formula; theory; remark; mass density (ρ) [g/cm^3]
amorphous Ge41Sb13S31Se15; ML-r2SCAN+rVV10; a learned potential made the glass; 4.32
amorphous Al38Ta26Ba24In12 oxide; ML-r2SCAN+rVV10; a learned potential made the glass; 5.63
amorphous Ge74Si19Ti7 oxide; ML-r2SCAN+rVV10; a learned potential made the glass; 3.32
amorphous In27.7Ga5.5Al4Sn2.4O60.5; ML-r2SCAN+rVV10; a learned potential made the glass; 6.37
amorphous S34Ta31Si18Ti17 oxide; ML-r2SCAN+rVV10; a learned potential made the glass; 4.34
amorphous Si20.9B9.6P3.8O65.7; ML-r2SCAN+rVV10; a learned potential made the glass; 2.15
amorphous Sn23In10.1Zn2.9O64; ML-r2SCAN+rVV10; a learned potential made the glass; 6.63
amorphous S40Zn26Ga19Si15 oxide; ML-r2SCAN+rVV10; a learned potential made the glass; 3.46
amorphous InTeSeS (atomic ratio In:Te:Se:S = 12:15:21:52); ML-r2SCAN+rVV10; a learned potential made the glass; 3.96
amorphous Al34.9Ti7.1B2.2O27.9N27.9; ML-r2SCAN+rVV10; a learned potential made the glass; 3.24
amorphous WMo (atomic ratio W:Mo = 57:43); ML-r²SCAN; a learned potential made the glass; 15.09
amorphous AsSbSe (atomic ratio As:Sb:Se = 58:18:24); ML-r2SCAN+rVV10; a learned potential made the glass; 5.05
amorphous MoAuSi (atomic ratio Mo:Au:Si = 48:20:32); ML-r²SCAN; a learned potential made the glass; 10.21
amorphous GaSbTeS (atomic ratio Ga:Sb:Te:S = 4:12:17:67); ML-r2SCAN+rVV10; a learned potential made the glass; 3.58
amorphous B66Ti23Zr11 oxide; ML-r2SCAN+rVV10; a learned potential made the glass; 2.85
amorphous Y16.4Si12.9Al9.8O52.4N8.5; ML-r2SCAN+rVV10; a learned potential made the glass; 3.93